ML-r2SCAN with HSE06's shift predicts that amorphous Pb46Al26Fe24Sc4 oxide (remark: a learned potential made the glass; this method failed a lab check) has an estimated E_Tauc of 3.17 eV.

ML-r2SCAN with HSE06's shift predicts that amorphous Bi₂₈Pb₁₂Zn₃O₅₇ (remark: a learned potential made the glass; this method failed a lab check) has an estimated E_Tauc of 2.88 eV.